Within ML-r2SCAN with HSE06 band edges, hydrogen in an interstitial position (H_i) in ZnLaPO [P4/nmm] (in the growth that favours it most) (remark: further charges may be stable) is found to have a formation energy at the VBM for charge state +1 of 0.62 eV.